hexagonal Ti₂AlC(0001)/cubic HfO₂(110) contact by ML-r2SCAN+rVV10 with HSE06 band edges (remark: this method failed a lab check) -> electron injection barrier 0.69 eV
(001)-oriented orthorhombic Hf₃AgN surface (Cmcm) by ML-GGA-PBEsol -> surface formation energy 2.10 J/m^2
Hf(0001) on an AlN(11−20) substrate by ML-r2SCAN+rVV10 (remark: this method failed a lab check) -> work of interfacial separation per unit area 2.72 J/m^2
triclinic In₂GaAlSiTe₄ (P1) by ML-HSE -> predicted bandgap energy 1.67 eV